Surrogate-model predictions

estimated r2SCAN+rVV10 run on film of Li(110) on LaAlO3(11−20) (remark: this method failed a lab check: a work of adhesion's change between two substrates) finished: W_sep = 1.31 J m-2
estimated r2SCAN+rVV10 run on Mg(10-11) [P63/mmc] on TiO(20-1) [C2/m] finished: W_sep = 1.53 J m-2
estimated r2SCAN+rVV10 run on TiB2(0001) [P6/mmm] on GdAlO3(001) [Pnma] (remark: this method failed a lab check: work of separation) finished: W_sep = 2.65 J m-2
estimated r2SCAN+rVV10 run on TiRu(100) [Pm-3m] on BAsO4(100) [I-4] (remark: this method failed a lab check: work of separation) finished: W_sep = 3.61 J m-2
estimated r2SCAN+rVV10 run on film of Cd(0001) on HfSi(210) (remark: this method has passed no lab check, and failed one on pairs that react) finished: W_sep = 1.48 J m-2
estimated r2SCAN+rVV10 run on Ru(10-11) [P63/mmc] on Ta(110) [Im-3m] finished: W_sep = 6.04 J m-2
estimated r2SCAN+rVV10 run on Fd-3m Ti2C(100) on Pm-3m LaPd3(100) finished: W_sep = 4.09 J m-2
estimated r2SCAN+rVV10 run on Hf2S(0001) [P63/mmc] on CuI(100) [F-43m] (remark: this method failed a lab check: work of separation) finished: W_sep = 2.09 J m-2